GaSe monolayer contacted by NbS2
functional: ML-r²SCAN+rVV10
unrelaxed work of separation: 0.27 J/m²

Sb2Te3 monolayer contacted by NbC(100)
functional: ML-r²SCAN+rVV10
unrelaxed work of separation: 0.68 J/m²

phosphorene monolayer contacted by Sn(100)
functional: ML-r²SCAN+rVV10
unrelaxed work of separation: 0.46 J/m²

α-In2Se3 monolayer (octahedral In down) contacted by AuAl2(111)
functional: ML-r²SCAN+rVV10
unrelaxed work of separation: 1.39 J/m²